# Learned estimates of DFT results for real and hypothetical materials (not first-principles results)

Calculations on amorphous In₀.₇Ga₀.₂₅Al₀.₀₅O₁.₅ with ML-r²SCAN+rVV10 (remark: a learned potential made the glass) yield a mass density of 6.37 g/cm3. With ML-r²SCAN with HSE06 band edges, we obtain for a VRh/ZnO (0001) Schottky junction (remark: this method failed a lab check) an Ec − EF at the interface of -0.48 eV. With ML-r²SCAN, we obtain for a neutral nitrogen-site vacancy in tetragonal Be1 N2 Pt5 (I4/mcm, tetragonal) (N-rich) a formation energy E_f of -0.16 eV. Calculations on amorphous Sb₁₃Se₈₇ with ML-r²SCAN+D3 (remark: a learned potential made the glass) yield a formation energy per atom (ΔEf) of 0.04 eV atom⁻¹. Calculations on hexagonal Ge1 Zn2 (P6̄2m, hexagonal) with ML-r²SCAN, quasi-harmonic to first order yield an αV/3 at 300 K (r2SCAN) of 23.0 ×10⁻⁶ K⁻¹. Calculations on amorphous Si61Sr39 oxynitride with 40% N with ML-r²SCAN (remark: a learned potential made the glass) yield a predicted band gap Eg including band-tail states of 3.09 eV. With ML-r²SCAN+rVV10, we obtain for orthorhombic Cu2 Pb1 S2 (Pnma, orthorhombic) an electron band mass of 0.50 m_0. Calculations on an AlGaSb (Al fraction 0.5)/InAsSb (Sb fraction 0.25) heterostructure, (110) orientation, at the in-plane lattice constant of AlP₀.₃₁₂₅Sb₀.₆₈₇₅ with ML-HSE06 + SOC (remark: this method failed a lab check) yield a band offset VBM(first layer) − VBM(second layer) of 0.14 eV. Calculations on amorphous B₁₂Fe₈₄Ni₄ with ML-r²SCAN (remark: a learned potential made the glass; the modulus is about 15% above a fully relaxed glass's) yield a Young's modulus (Y) of 157 GPa. Calculations on Fdd2 Ba3P4(110) on I4/mmm CaO2(001) with ML-r²SCAN+rVV10 with HSE06 band edges yield a band offset VBM(film) − VBM(substrate) of 2.60 eV. With ML-r²SCAN, we obtain for tetragonal Ca₃SiO₅ (tricalcium silicate) (I4/mcm, tetragonal) an ε_inf of 3.22. Calculations on the (10-13) surface of YPt2Ga (P63/mmc) with ML-r²SCAN yield a surface formation energy of 1.42 J/m^2.